Surrogate-model predictions for known or invented materials (not first-principles results)

FrRbNaAs (P3̄m1) | ML-r2SCAN+rVV10 | ZPE: 15.7 meV/atom
double perovskite calcium orthotellurate | ML-DFT-r2SCAN | ZPE: 64.9 meV/atom
Y3LaO6 (Cmc21) | ML-DFT-r2SCAN | ZPE: 55.8 meV/atom
TiSi₃F₈ (I4̄2m) | ML-r2SCAN+U+rVV10 | ZPE: 62.2 meV/atom
CuBe4O5 (C2/c) | ML-r2SCAN+U | ZPE: 103 meV/atom
Li2BiF5 (C2/c) | ML-r2SCAN+U | ZPE: 49.3 meV/atom
Li₃TaNb₂F₁₈ (R3̄) | ML-DFT-r2SCAN | ZPE: 57.6 meV/atom
copper stannate (CuSnO₃) (R3̄) | ML-DFT-r2SCAN | ZPE: 65.0 meV/atom
Sr₃B₁₂P₃Se (Pmmn) | ML-r2SCAN+rVV10 | ZPE: 92 meV/atom
Sr2SmNbO6 (P21/c) | ML-DFT-r2SCAN | ZPE: 54.1 meV/atom
VMoSe₄ (P6̄m2) | ML-r2SCAN+rVV10 | ZPE: 36.9 meV/atom
BaPd₃O₆ (Cmmm) | ML-DFT-r2SCAN | ZPE: 66.3 meV/atom
Zn₄As₃Au₂ (P4/nmm) | ML-DFT-r2SCAN | ZPE: 22.0 meV/atom
Cs2ZrF6 (P-3m1) | ML-DFT-r2SCAN | ZPE: 38.1 meV/atom
K₃NaTiTlF₁₁ (C2/c) | ML-DFT-r2SCAN | ZPE: 43.2 meV/atom
KSr(N₃)₃ (P6/m) | ML-DFT-r2SCAN | ZPE: 100 meV/atom
RbKSnS₃ (P1̄) | ML-r2SCAN+rVV10 | ZPE: 29.1 meV/atom
Rb3Ce(BO3)2 (P-3m1) | ML-r2SCAN+U | ZPE: 72.7 meV/atom
ScLaTi (F4̄3m) | ML-DFT-r2SCAN | ZPE: 22.9 meV/atom
CaCuAs (P6₃/mmc) | ML-DFT-r2SCAN | ZPE: 28.5 meV/atom
Ru₂MgSn (Fm3̄m) | ML-DFT-r2SCAN | ZPE: 34.4 meV/atom
SrW (Cmmm) | ML-DFT-r2SCAN | ZPE: 20.4 meV/atom
LiBeN (P4/nmm) | ML-DFT-r2SCAN | ZPE: 101 meV/atom
NdVB2OF7 (P42/mnm) | ML-r2SCAN+U | ZPE: 76 meV/atom
Rb₂MgAuAs (Cmcm) | ML-DFT-r2SCAN | ZPE: 19.3 meV/atom
SrMgCoF₆ (P3̄1c) | ML-r2SCAN+U | ZPE: 49.1 meV/atom
Nb₃Au (I4̄) | ML-DFT-r2SCAN | ZPE: 27.1 meV/atom
Ba2FeTaO6 (Fm-3m) | ML-r2SCAN+U | ZPE: 55.5 meV/atom
CaVO₃ (I4/mcm) | ML-r2SCAN+U | ZPE: 64.0 meV/atom
Pr7ScNb8O32 (C2) | ML-DFT-r2SCAN | ZPE: 65.1 meV/atom
La₄Y₃Sc₂ (Imma) | ML-DFT-r2SCAN | ZPE: 17.7 meV/atom
CaCrHgCl₃O₁₂ (P1) | ML-DFT-r2SCAN | ZPE: 82 meV/atom